Estimates for ideal, clean interfaces

Task: estimate the ML-predicted r2SCAN+rVV10 result for a NdZn(111)/Ho(0001) junction.
Answer: work of separation 2.46 J/m²

Task: estimate the ML-predicted r2SCAN+rVV10 result for P4/nmm BiOF(001) on P21/c LaTaO4(001).
Answer: work of separation 0.89 J/m²

Q: What does ML-predicted r2SCAN+rVV10 give for Pnma Cr3C2(001) on P6/mmm MgB2(10-11)?
A: The work of separation is 3.77 J/m².

Task: estimate the ML-predicted r2SCAN+rVV10 result for a Ti3O(0001)/B6O(10-11) junction (remark: this method failed a lab check: work of separation).
Answer: work of separation 5.49 J/m²

Task: estimate the ML-predicted r2SCAN+rVV10 result for a ThN(111)/RbI(100) junction (remark: this method failed a lab check: work of separation).
Answer: work of separation 0.39 J/m²

Task: estimate the ML-predicted r2SCAN+rVV10 result for a TiSi2(010) (Fddd)/SnWO4(010) junction (remark: this method failed a lab check: work of separation).
Answer: work of separation 0.77 J/m²

Q: What does ML-predicted r2SCAN+rVV10 give for a Ta5Si3(101)/SrIn2O4(100) junction (remark: this method failed a lab check: work of separation)?
A: The work of separation is 3.71 J/m².

Q: What does ML-predicted r2SCAN+rVV10 give for a TbAs(100)/cubic C(111) junction (remark: this method failed a lab check: work of separation)?
A: The work of separation is 2.89 J/m².

Task: estimate the ML-predicted r2SCAN+rVV10 result for a Ni(111)/NiSb(10-11) junction.
Answer: work of separation 2.95 J/m²

Task: estimate the ML-predicted r2SCAN+rVV10 result for Pnma BaCu2Se2(101) on P63/mmc MnTe(0001).
Answer: work of separation 1.21 J/m²

Q: What does ML-predicted r2SCAN+rVV10 give for a FePt(001)/Ba2ZrS4(101) junction (remark: this method failed a lab check: work of separation)?
A: The work of separation is 1.1 J/m².

Task: estimate the ML-predicted r2SCAN+rVV10 result for a LaRu2(110)/cubic GaN(110) junction (remark: this method failed a lab check: work of separation).
Answer: work of separation 2.89 J/m²